Estimates for ideal, clean interfaces

CaTi2O4 (010) [Cmcm] on top of YZn (110) [Pm-3m] by ML-predicted r2SCAN+rVV10 -> ideal work of separation 2.11 J/m^2
Fd-3m LuRh2(110) on P-31m Ta2N(10-10) by ML-predicted r2SCAN+rVV10 -> ideal work of separation 4.12 J/m^2